# Estimates from a network trained on simulations for materials that may not exist (not calculations)

At the ML-r²SCAN level, the (210) PdSnTe surface (P213, no. 198) shows a surface energy of 0.68 J/m2. At the ML-HSE level, LiCa2Cr2W3O14 (Pbca, no. 61) shows an estimated band gap of 1.27 eV. At the ML model of a learned potential level, a-Mg26.2Y13.5Ta3.9O56.3 shows a density of 4.54 g/cm³. According to ML-r²SCAN, the (100) Zr6CdTl surface (Fm-3m, no. 225) has a surface energy of 1.69 J/m2. At the ML-r2SCAN with HSE06's shift level, amorphous Ta54Ba41Ge5 oxide (remark: a learned potential made the glass; this method failed a lab check) shows an estimated Tauc gap of 5.19 eV. At the ML-r2SCAN+rVV10 level, monolayer WSi2N4 on Pb(110) shows a unrelaxed work of separation of 0.29 J/m². At the ML-r2SCAN+rVV10 level, amorphous Nb55Zn38Sr7 oxynitride with 41% N (remark: a learned potential made the glass) shows a Young's modulus of 104 GPa. According to ML-r²SCAN, a-Zn28.6Sn12.1Ga2.6O56.7 (remark: a learned potential made the glass) has a static dielectric constant of 14.0. At the ML-r2SCAN+rVV10 level, Cd(0001) in contact with Sc-ended ScB2(11−21) (remark: this method failed a lab check) shows a work of separation of 1.63 J/m². According to ML-r²SCAN, Ga7TcSi8O28 (P2) has a hole mass of 24.2 m_e. At the ML-r²SCAN level, Ga at infinite dilution in Rh shows a heat of solution from its element of -1.23 eV. At the ML-r2SCAN+U+rVV10 level, Rb2VCl5 (Fmm2, no. 42) (absolute temperature 300 K) shows an isotopically pure lattice thermal conductivity of 0.59 W/(m K). At the ML-r2SCAN+rVV10 with HSE06 band edges level, Xe(100) on ScNiSb(110) shows a valence offset (film less substrate) of -5.09 eV. At the ML-r2SCAN with hybrid band edges level, amorphous Si0.1Ge0.9O2/WSe2 monolayer (remark: a learned potential made the glass; this method failed a lab check) shows an electron barrier of 0.10 eV. At the ML-r2SCAN+rVV10 level, a bilayer of LiClO2 (remark: this method failed a lab check) shows a work of separation of 0.285 J/m². At the ML-r2SCAN on a learned potential's paths level, sulfur vacancy migration in La3Nd2Y5S10 (C2/c, no. 15) (path: the easiest) shows a migration barrier of 2.32 eV.